Neural-network predictions for materials that may not exist.

[ML-r2SCAN meta-GGA] Pt3Pd8Al3La2 (space group No. 8): Drude plasma energy (maximum over directions) = 3.85 eV
[ML-r2SCAN meta-GGA] LaHf4 (space group No. 12): Drude plasma energy (maximum over directions) = 3.50 eV
[ML-r2SCAN meta-GGA] IrTi3Nb2 (space group No. 12): Drude plasma energy (maximum over directions) = 3.27 eV
[ML-r2SCAN meta-GGA] Ru3SAl4 (space group No. 47): Drude plasma energy (maximum over directions) = 5.45 eV
[ML-r2SCAN meta-GGA] Ca3Hf7As4 (space group C2/m): Drude plasma energy (maximum over directions) = 2.71 eV
[ML-r2SCAN meta-GGA] ZnPd9Ta2 (space group No. 123): Drude plasma energy (maximum over directions) = 2.32 eV
[ML-r2SCAN meta-GGA] InNiZr (space group No. 62): Drude plasma energy (maximum over directions) = 4.06 eV
[ML-r2SCAN meta-GGA] Cu5Ge2S7 (space group No. 9): Drude plasma energy (maximum over directions) = 1.74 eV
[ML-r2SCAN meta-GGA] InNi4Hf2Ge3 (space group No. 115): Drude plasma energy (maximum over directions) = 4.30 eV
[ML-r2SCAN meta-GGA] Ca6YSn3B8Ru8 (space group No. 156): Drude plasma energy (maximum over directions) = 2.78 eV
[ML-r2SCAN meta-GGA] TaMgSr2O6 (space group No. 148): Drude plasma energy (maximum over directions) = 1.77 eV
[ML-r2SCAN meta-GGA] Ba2AlGe3 (space group Pmm2): Drude plasma energy (maximum over directions) = 4.66 eV
[ML-r2SCAN meta-GGA] Rh4Cu4ScHf3 (space group No. 6): Drude plasma energy (maximum over directions) = 3.77 eV
[ML-r2SCAN meta-GGA] Co3InSn5 (space group P6/mmm): Drude plasma energy (maximum over directions) = 4.57 eV
[ML-r2SCAN meta-GGA] ScGe10Ga2 (space group No. 69): Drude plasma energy (maximum over directions) = 3.67 eV
[ML-r2SCAN meta-GGA] ZrHfC2 (space group No. 123): Drude plasma energy (maximum over directions) = 3.46 eV
[ML-r2SCAN meta-GGA] SmCuSi2 (space group P4/nmm): Drude plasma energy (maximum over directions) = 5.03 eV
[ML-r2SCAN meta-GGA] PdRhV2 (space group No. 123): Drude plasma energy (maximum over directions) = 5.14 eV
[ML-r2SCAN meta-GGA] Ni4Zr9Yb3 (space group No. 43): Drude plasma energy (maximum over directions) = 1.89 eV
[ML-r2SCAN meta-GGA] Co3Fe12WB8 (space group No. 25): Drude plasma energy (maximum over directions) = 3.34 eV
[ML-r2SCAN meta-GGA] Ni2Mg2Sr (space group No. 139): Drude plasma energy (maximum over directions) = 4.50 eV
[ML-r²SCAN+rVV10] AlBa2Te4 (space group No. 11): Drude plasma energy (maximum over directions) = 5.07 eV
[ML-r2SCAN meta-GGA] Zn2Rh6Al (space group No. 12): Drude plasma energy (maximum over directions) = 3.72 eV
[ML-r2SCAN meta-GGA] Pt2Bi5O12 (space group No. 42): Drude plasma energy (maximum over directions) = 1.58 eV